crystal	space group	system	functional	remark	result
Nd3SiN3	Pm	-	ML-r²SCAN	-	bulk modulus 125 GPa
In3AsSe3	Cm	point defect In_{Se}, optimal growth conditions for forming the defect	ML-r²SCAN+rVV10 with HSE06 band edges	further charges may be stable	formation energy with Fermi level in mid gap 0.96 eV
Y(0001) bonded to TiO2(101) (anatase structure)	-	-	ML-r²SCAN+rVV10	this method failed a lab check	work of separation 2.71 J/m²
PtSi2O6	C2	point defect Va_{Pt}	ML-HSE06	further charges may be stable	transition level above valence band (+1/0) 0.73 eV
HoAsO4	P6_422	-	ML-r²SCAN	-	static permittivity 8.8
RhZr24O47	P1	O vacancy migration, ion charge: -2, path: the easiest	ML-r²SCAN on a learned potential's paths	-	migration barrier 1.02 eV
Ti5Sn3 in contact with CdTe(001)	-	-	ML-r²SCAN	-	interface energy 0.29 J/m²
AgCdInSe3	Cm	point defect H_{i}	ML-HSE06	further charges may be stable	transition level above valence band (+1/0) 0.74 eV
GaAs1−xPx (x = 0.9375)/AlxGa1−xP (x = 0.3125) grown on AlP(110)	-	-	ML-HSE06 + spin-orbit coupling	this method failed a lab check	hole barrier from the first layer into the second 0.23 eV
PbSiC2	R3m	-	ML-r²SCAN	-	energy of formation 0.26 eV/atom
LaNdCo2	R3m	-	ML-r²SCAN	-	plasma frequency 1.91 eV
Y2In6Ge	Im-3m	-	ML-r²SCAN	-	estimated band gap 0.00 eV
YIn3 in contact with 3C-SiC(110)	-	-	ML-r²SCAN with HSE06 band edges	this method failed a lab check	electron barrier 0.70 eV
Ba2PaAmO6	R3m	at 300 K	ML-r²SCAN	-	isotopically pure lattice thermal conductivity 2.02 W/(m K)
Ra3SnS5	I4/mcm	-	ML-r²SCAN+rVV10	without LO-TO splitting	top optical phonon 397 cm-1
ReMo on an Al2O3 substrate	-	-	ML-r²SCAN	a learned potential made the glass	unrelaxed work of separation 2.38 J/m²